Neural-network predictions for materials that may not exist (not first-principles results).

| formula | space group | functional | density of electronic states at ε<sub>F</sub> [per eV per atom] |
|---|---|---|---|
| cubic PtPd<sub>6</sub>Ag<sub>5</sub>ZnCa | P23 | ML-DFT (r2SCAN) | 0.324 |
| orthorhombic Bi<sub>3</sub>Rh<sub>3</sub>Ti<sub>2</sub> | Pmmm | ML-DFT (r2SCAN) | 0.662 |